Surrogate-model predictions

compound & method & remark & work of separation [J m-2] \\
\hline
Na$_{2}$HgO$_{2}$(001) on top of LaNbO$_{4}$(110) & ML-estimated r2SCAN+rVV10 & - & 0.8 \\
P42/mnm CrO2(101) on R-3m CaCN2(01-12) & ML-estimated r2SCAN+rVV10 & this method failed a lab check: work of separation & 1.13 \\
Mo$_{2}$N(001) on top of PtO$_{2}$(100) & ML-estimated r2SCAN+rVV10 & this method failed a lab check: work of separation & 4.22 \\
I4/mcm Hf2Si(001) on P42/mnm RuO2(110) & ML-estimated r2SCAN+rVV10 & - & 5.67 \\